Machine-learning estimates for materials that may not exist (not first-principles results):

When KBaMgBi (F-43m) is calculated with ML-HSE06, the predicted VBM–CBM gap is 0.2 eV.

We ran ML-r2SCAN+rVV10 on glassy indium germanium magnesium oxide (In<sub>0.52</sub>Ge<sub>0.24</sub>Mg<sub>0.24</sub>O<sub>1.5</sub>) (remark: a learned potential made the glass) and found that its formation energy E<sub>f</sub> is -2.0 eV per atom.

We ran ML-r2SCAN on amorphous Cu61Al23Zr16 (remark: a learned potential made the glass) and found that its mass per unit volume is 6.9 g cm⁻³.

When the (0001) surface plane of trigonal Fe<sub>2</sub>WO<sub>6</sub> (iron tungsten oxide) (P-31m, #162) is calculated with ML-r2SCAN, the VBM depth below vacuum is 7.8 eV.